Machine-learning estimates, not calculations

Q: What does ML-estimated HSE06 give for Co interstitial, q = +3 in monoclinic HfO2?
A: The migration energy is 3.72 eV.

Task: estimate the ML-r2SCAN result for Mo on interstitial sites with charge +2 in ZnO (wurtzite).
Answer: migration barrier 1.05 eV

Q: What does estimated r2SCAN give for O atom at an interstitial site carrying total charge +2 in Si3N4 (P63/m) (β-phase)?
A: The migration barrier is 1.34 eV.

Task: estimate the ML-estimated r2SCAN result for interstitial N atoms [-3] in LaAlO3 (R-3c) (rhombohedral).
Answer: migration barrier 1.71 eV

Q: What does ML-r2SCAN give for interstitial W in charge state +2 in MoS2 (P63/mmc) (bulk 2H)?
A: The migration barrier is 1.28 eV.

Q: What does estimated HSE06 give for the +5 state of interstitial Bi in wurtzite AlN?
A: The kinetic barrier to long-range diffusion is 3.08 eV.

Q: What does surrogate r2SCAN give for vacancy-mediated Mg_Si (V_Si partner) [+2] in SiC (F-43m) (3C)?
A: The migration barrier is 5.26 eV.

Task: estimate the ML-r2SCAN result for interstitial N, q = +3 in GeO2 (rutile).
Answer: long-range migration barrier 1.15 eV

Task: estimate the estimated r2SCAN result for Zn-site Ti with an adjacent Zn vacancy in the 0 charge state in ZnTe (zinc-blende).
Answer: activation energy for migration 1.52 eV

Task: estimate the ML-r2SCAN result for Pt migration by the interstitial mechanism in MgO (Fm-3m) (rock-salt, charge 0).
Answer: migration energy 0.81 eV

Q: What does surrogate HSE06 give for the Ru interstitial with charge 0 in rhombohedral LiTaO3?
A: The hopping barrier for long-range diffusion is 1.37 eV.

Task: estimate the ML-estimated r2SCAN result for substitutional Ta on the Al sublattice diffusing with a Al vacancy [-1] in zinc-blende AlAs.
Answer: diffusion barrier 2.02 eV

Q: What does surrogate HSE06 give for Si_Zr with a neighbouring V_Zr, q = -4 in ZrO2 (P42/nmc) (tetragonal)?
A: The migration barrier is 3.1 eV.

Q: What does ML-predicted HSE06 give for the +1 state of Zr interstitial in WS2 (P63/mmc) (bulk 2H)?
A: The migration enthalpy is 1.54 eV.

Q: What does estimated r2SCAN give for migration of interstitial cobalt in BN (F-43m) (zinc-blende, charge 0)?
A: The diffusion barrier is 0.71 eV.

Q: What does ML-predicted r2SCAN give for Ag migration by the vacancy mechanism in Ir (Fm-3m) (fcc, on Ir's site, paired with a vacancy of Ir)?
A: The activation energy for migration is 2.48 eV.